Estimated by a model fitted to DFT

## Tl(10-11)/hexagonal NbN(10-10)
ML-estimated r2SCAN+rVV10 results
work of separation: 1.01 J/m²

## ScGe(001)/Nb3Sn(111)
ML-estimated r2SCAN+rVV10 results
work of separation: 2.83 J/m²

## KDyS2(10-14)/LaOCl(001)
ML-estimated r2SCAN+rVV10 results
work of separation: 0.6 J/m²

## Ru(0001)/TeO2(101) stack
ML-estimated r2SCAN+rVV10 results
remark: this method failed a lab check: a work of adhesion's change between two substrates
work of separation: 1.39 J/m²